Predictions of a model fitted to DFT for possibly hypothetical materials (not simulated directly)

When the (010) face of HgLi<sub>2</sub>Se<sub>4</sub>Sn (Pc) is calculated with ML-DFT-r2SCAN, the ionization energy is 6.1 eV.